Estimates for ideal, clean interfaces

rhodium (111)/ditungsten boride (101) stack by estimated r2SCAN+rVV10 (remark: this method has passed no lab check, and failed one on pairs that react) → work of separation 5.51 J/m²
P-62m Pd2Ge(10-10) on Im-3m Na(110) by estimated r2SCAN+rVV10 → work of separation 1.66 J/m²
Pm-3m LaZn(110) on Immm Nb3B4(001) by estimated r2SCAN+rVV10 → work of separation 3.25 J/m²
cubic tantalum nitride (100) on AgCu2PS4 (010) by estimated r2SCAN+rVV10 (remark: this method failed a lab check: work of separation) → work of separation 1.06 J/m²
Pm-3m CuAu3(100) on Pnnm PtGe2(010) by estimated r2SCAN+rVV10 → work of separation 2.43 J/m²
P4/nmm ZrSiS(001) on I-42m Ag2BaGeS4(001) by estimated r2SCAN+rVV10 (remark: this method failed a lab check: work of separation) → work of separation 0.38 J/m²
chromium monoboride (010) on cubic niobium nitride (100) by estimated r2SCAN+rVV10 → work of separation 3.38 J/m²
Pmn21 WTe2(001) on P63/mmc NbSe2(0001) by estimated r2SCAN+rVV10 → work of separation 0.39 J/m²
Fd-3m PrPt2(111) on Im-3m Nb(110) by estimated r2SCAN+rVV10 → work of separation 3.48 J/m²
rhodium (110) on tetragonal barium titanate (100) by estimated r2SCAN+rVV10 (remark: this method failed a lab check: work of separation) → work of separation 2.22 J/m²
rubidium azide (001) on lead selenide (100) by estimated r2SCAN+rVV10 → work of separation 0.32 J/m²
HfRu (100) on magnesium (10-10) by estimated r2SCAN+rVV10 → work of separation 3.67 J/m²